Predictions of a model fitted to DFT for possibly hypothetical materials (not first-principles results):

When Ge3MoO9 (P1) is calculated with ML-r2SCAN meta-GGA, the hole effective mass m_h* is 8.2 m₀.

When Cs6SnS4 (P63mc) is calculated with ML-r2SCAN+rVV10, the hole effective mass m_h* is 3.3 m₀.

We ran ML-r2SCAN+U+rVV10 on CoWO7Se (P2_1, monoclinic) and found that its hole effective mass m_h* is 10.4 m₀.

When InBiSr2Te5 (Cmc2_1, orthorhombic) is calculated with ML-r2SCAN+rVV10, the hole effective mass m_h* is 0.62 m₀.

When C7H6Cu2I2N2 (P2_1/c, monoclinic) is calculated with ML-r2SCAN+rVV10, the hole effective mass m_h* is 4.7 m₀.

We ran ML-r2SCAN+U+rVV10 on RbGeVCl6 (P312, trigonal) and found that its hole effective mass m_h* is 4.5 m₀.

We ran ML-r2SCAN+rVV10 on AlBiAg2Se4 (I-4, tetragonal) and found that its hole effective mass m_h* is 1.02 m₀.

When Pd2CuMgF12 (P-1, triclinic) is calculated with ML-r2SCAN meta-GGA, the hole effective mass m_h* is 16.6 m₀.

We ran ML-r2SCAN+rVV10 on CaOPuF6 (P1, triclinic) and found that its hole effective mass m_h* is 27.2 m₀.

When Hg2CdZnS4 (I-4) is calculated with ML-r2SCAN+rVV10, the hole effective mass m_h* is 0.79 m₀.

When C12H12AgN5O5S (P-1, triclinic) is calculated with ML-r2SCAN+rVV10, the hole effective mass m_h* is 9.5 m₀.

We ran ML-r2SCAN meta-GGA on K7Li8Nb16HO46 (P-1) and found that its hole effective mass m_h* is 19.7 m₀.

We ran ML-r2SCAN+U on Sc4CrNi2Mo2O13 (Cc) and found that its hole effective mass m_h* is 10.5 m₀.

When MnBa2O4 (P-1, triclinic) is calculated with ML-r2SCAN+rVV10, the hole effective mass m_h* is 9.6 m₀.

We ran ML-r2SCAN meta-GGA on Te3W2Se3O24 (P222_1, orthorhombic) and found that its hole effective mass m_h* is 11.9 m₀.

When CHBr3 (Pnma, orthorhombic) is calculated with ML-r2SCAN+rVV10, the hole effective mass m_h* is 3.01 m₀.

When ordered Sc0.25Al0.75N (P-1, triclinic) is calculated with ML-r2SCAN+rVV10, the hole effective mass m_h* is 2.20 m₀.

We ran ML-r2SCAN meta-GGA on Na3Ga2RhO6 (Cmcm) and found that its hole effective mass m_h* is 4.7 m₀.

We ran ML-r2SCAN+rVV10 on Hg2Cd2O3Se (C2, monoclinic) and found that its hole effective mass m_h* is 1.23 m₀.

We ran ML-r2SCAN+rVV10 on ordered Zn2Cd0.5Hg0.5AsBr1.5Cl1.5 (Pm, monoclinic) and found that its hole effective mass m_h* is 0.47 m₀.

When Li6TaO6 (P-1) is calculated with ML-r2SCAN meta-GGA, the hole effective mass m_h* is 4.1 m₀.

When C10H10O2 (P-1, triclinic) is calculated with ML-r2SCAN+rVV10, the hole effective mass m_h* is 5.7 m₀.

We ran ML-r2SCAN+U on Cu3NiO(PO4)2 (P21/c) and found that its hole effective mass m_h* is 11.4 m₀.

When ordered Na0.5Li0.5GeCl3 (R3, rhombohedral) is calculated with ML-r2SCAN+rVV10, the hole effective mass m_h* is 1.73 m₀.